Estimated by a model fitted to DFT

Crystal & Symmetry & System & Theory & Result \\
\hline
4H-CSi & P6_3mc & S(Si)-Sb(Si) & ML-HSE & binding energy ((S(Si)–Sb(Si))• from S(Si)× + Sb(Si)•, positive if bound) 0.41 eV \\
monoclinic HfO2 & - & O(Hf)-Fe(i) & ML-predicted HSE & binding energy ((O(Hf)–Fe(i))••• from O(Hf)× + Fe(i)•••, positive if bound) 1.56 eV \\